Surrogate-model predictions

zinc blende GaP, pair made of a silicon dopant on a gallium site and the vanadium interstitial; ML-HSE06; binding energy (positive if they attract) (Si_Ga(+1) + vanadium_i(0) → Si_Ga–vanadium_i(+1)): 0.22 eV
HfO2 (Pca2_1, #29), tellurium–yttrium complex (Te(O)–Y(Hf)); ML-predicted HSE06; binding energy (positive if they attract) (Te_O(+6) + Y_Hf(-1) → Te_O–Y_Hf(+5)): 1.42 eV
hexagonal La2O3 (P-3m1, #164), hafnium–lutetium complex (Hf(La)–Lu(La)); estimated HSE06; binding energy (positive if they attract) (between neutral defects): 0.19 eV
rutile TiO2 (P4_2/mnm, #136), rhenium–scandium complex (Re(Ti)–Sc(Ti)); estimated HSE06; binding energy (positive if they attract) (Fermi level at mid-gap): 0.28 eV